Machine-learning estimates, not calculations

a film of TaRu (101) (P4/mmm) on InSb (110) (F-43m) was studied in ML-r2SCAN+rVV10 (remark: this method failed a lab check: work of separation), where its ideal work of separation equals 1.92 J m-2.
a film of TaC (100) (Fm-3m) on InGaP2 (100) (P-4m2) [zincblende (110)] was studied in ML-r2SCAN+rVV10 (remark: this method failed a lab check: work of separation), where its ideal work of separation equals 1.01 J m-2.
Within ML-r2SCAN+rVV10, a film of LaCd (100) (Pm-3m) on CuAl2 (101) (I4/mcm) is found to have an ideal work of separation of 2.47 J m-2.
Within ML-r2SCAN+rVV10, a film of VNi3 (001) (I4/mmm) on Ni3S2 (10-11) (R32) is found to have an ideal work of separation of 3.39 J m-2.
Within ML-r2SCAN+rVV10, the HfC (110)–Sr (001) interface (remark: this method has passed no lab check, and failed one on pairs that react) is found to have an ideal work of separation of 2.44 J m-2.
Within ML-r2SCAN+rVV10, a film of W5Si3 (100) (I4/mcm) on In (110) (I4/mmm) is found to have an ideal work of separation of 2.25 J m-2.
Within ML-r2SCAN+rVV10, a film of HfN (100) (Fm-3m) on Y2BiO2 (103) (I4/mmm) is found to have an ideal work of separation of 1.62 J m-2.
Within ML-r2SCAN+rVV10, a film of In (110) (I4/mmm) on RuGa2 (001) (Fddd) (remark: this method failed a lab check: work of separation) is found to have an ideal work of separation of 1.99 J m-2.
Pd(001) on BiOCl(001) (matlockite structure) was studied in ML-r2SCAN+rVV10 (remark: this method failed a lab check: a work of adhesion's change between two substrates), where its ideal work of separation equals 0.69 J m-2.
Within ML-r2SCAN+rVV10, a film of Ga2AsP (112) (P-4m2) [zincblende (110)] on BeTe (110) (F-43m) is found to have an ideal work of separation of 1.5 J m-2.
Within ML-r2SCAN+rVV10, a film of Ta5B6 (010) (Cmmm) on Nb2B3 (010) (Cmcm) is found to have an ideal work of separation of 6.17 J m-2.
Within ML-r2SCAN+rVV10, a film of WC (11-20) (P-6m2) on TaTe4 (100) (P4/mcc) is found to have an ideal work of separation of 1.49 J m-2.
Within ML-r2SCAN+rVV10, Rh(111) on VSi2(0001) (C40 structure) (remark: this method has passed no lab check, and failed one on pairs that react) is found to have an ideal work of separation of 4.84 J m-2.
Within ML-r2SCAN+rVV10, Pca21 ZrO2(100) on R-3 MnTiO3(10-14) is found to have an ideal work of separation of 1.85 J m-2.
Within ML-r2SCAN+rVV10, Fm-3m TbAs(100) on Pca21 PtGeSe(010) (remark: this method failed a lab check: work of separation) is found to have an ideal work of separation of 1.06 J m-2.
Fm-3m Au(100) on P63/mmc PtSb(10-11) was studied in ML-r2SCAN+rVV10, where its ideal work of separation equals 2.08 J m-2.
Within ML-r2SCAN+rVV10, Fd-3m HfW2(100) on I4/mmm Ba2PbO4(001) (remark: this method failed a lab check: work of separation) is found to have an ideal work of separation of 2.16 J m-2.
a film of Re (0001) (P63/mmc) on Nb4N5 (001) (I4/m) was studied in ML-r2SCAN+rVV10, where its ideal work of separation equals 2.72 J m-2.
a film of Sc2C (0001) (P-3m1) on Co2MnSi (111) (Fm-3m) was studied in ML-r2SCAN+rVV10, where its ideal work of separation equals 3.57 J m-2.
Within ML-r2SCAN+rVV10, a film of Li2PdO2 (001) (Immm) on ZnSnAs2 (100) (I-42d) is found to have an ideal work of separation of 0.64 J m-2.
a film of Zr3O (11-23) (R-3c) on CuAu (101) (P4/mmm) was studied in ML-r2SCAN+rVV10, where its ideal work of separation equals 3.41 J m-2.
a film of Co2MnGe (110) (Fm-3m) on PbI2 (0001) (P63mc) was studied in ML-r2SCAN+rVV10 (remark: this method failed a lab check: work of separation), where its ideal work of separation equals 0.48 J m-2.
a film of Sr3SnO (100) (Pm-3m) on KCl (100) (Fm-3m) was studied in ML-r2SCAN+rVV10 (remark: this method failed a lab check: work of separation), where its ideal work of separation equals 0.34 J m-2.
a film of Rb2Se (111) (Fm-3m) on Ta3N5 (110) (Cmcm) was studied in ML-r2SCAN+rVV10, where its ideal work of separation equals 0.61 J m-2.